Machine-learning estimates, not calculations

formula, method, remark, W_sep [J/m^2]
Fd-3m HfMo2(111) on P-3m1 SrMg2Sb2(0001), ML-estimated r²SCAN+rVV10, this method failed a lab check: work of separation, 2.48